Estimates, from a fitted model

Table. ML-estimated bandgap [electron volts].
IrRb0.1Cs0.9S2, 1.4
CdP2Rb4, 1.4
Ca3TmK3Se8, 2.1
Re0.97W0.03STe [F-43m], 0.9
As3YbS6, 1.4
Pb3Zn0.05Mg0.95Nb2O9, 3.5
BiHgSe2Br, 1.5
InBa3S4F [I4/mcm], 3.3